Machine-learning estimates (not first-principles results).

When NiVTl₄CeBr₁₃ [#162] is calculated with ML-r2SCAN+U+rVV10, the estimated E_gap is 0.65 eV.
When non-crystalline 55SiO₂·45TiO₂ is calculated with ML-r2SCAN+rVV10 (remark: a learned potential made the glass), the formation energy is -3.08 eV atom⁻¹.
When a zirconium atom occupying an aluminum lattice site in Al₂Ga₃P₃S₃ [#25] is calculated with ML-HSE06 hybrid DFT (remark: further charges may be stable), the (0/1-) level relative to the valence band maximum is 2.28 eV.
When Zr₃BN₅ (110) [#130] is calculated with ML-r2SCAN meta-GGA, the surface energy is 1.39 J m⁻².
We ran ML-HSE06 hybrid DFT on Mg₃CdO₄ [#31] and found that its high-frequency dielectric constant is 3.12.
We ran ML-HSE06 hybrid DFT on AuCaTl₂F₆ [#225] and found that its estimated E_gap is 1.35 eV.
When amorphous Ge12P8Se80 is calculated with ML-r2SCAN meta-GGA (remark: a learned potential made the glass), the ε(0) is 8.6.
When WRh₃ deposited on Ga₂AsP(110) is calculated with ML-r2SCAN meta-GGA, the interfacial energy per unit area (γ_int) is 0.57 J m⁻².